Values estimated by a neural network for known or invented materials

Calculations on CsBe2InF8 (C2/m) with ML-r²SCAN with spin–orbit coupling yield a valence spin splitting coefficient α of 0.000 eV Å.

With ML-r²SCAN with spin–orbit coupling, we obtain for TlYCuCl₅ (Cc) a valence spin splitting coefficient α of 0.070 eV Å.

With ML-r²SCAN with spin–orbit coupling, we obtain for KNH₂TeO₃ (Pbca) a valence spin splitting coefficient α of 0.000 eV Å.

With ML-r²SCAN with spin–orbit coupling, we obtain for C₆H₆ClN (Pnma) a valence spin splitting coefficient α of 0.000 eV Å.

With ML-r²SCAN with spin–orbit coupling, we obtain for AcHAt₂ (R3m) a valence spin splitting coefficient α of 0.196 eV Å.

With ML-r²SCAN with spin–orbit coupling, we obtain for Ti₃Pd₄Bi₄ (I4̄2m) a valence spin splitting coefficient α of 0.356 eV Å.

Calculations on Rb₃As (Fm3̄m) with ML-r²SCAN with spin–orbit coupling yield a valence spin splitting coefficient α of 0.000 eV Å.

Calculations on C₁₁H₁₈F₃IO₃ (P2₁/m) with ML-r²SCAN with spin–orbit coupling yield a valence spin splitting coefficient α of 0.000 eV Å.

With ML-r²SCAN with spin–orbit coupling, we obtain for C₁₄H₁₂ClTaO₂ (P1̄) a valence spin splitting coefficient α of 0.000 eV Å.

Calculations on GeSb₂Te₇As₄ (P1̄) with ML-r²SCAN with spin–orbit coupling yield a valence spin splitting coefficient α of 0.000 eV Å.

With ML-r²SCAN with spin–orbit coupling, we obtain for Sc₂TeO₆ (P321) a valence spin splitting coefficient α of 0.060 eV Å.

With ML-r²SCAN with spin–orbit coupling, we obtain for Rb₄CuAuAs₂ (C2/m) a valence spin splitting coefficient α of 0.000 eV Å.